Q: What does ML-GGA-PBEsol give for orthorhombic Cu$_7$Co (space group No. 71)?
A: The resistivity ρ at 300 K is 3.92 μΩ cm.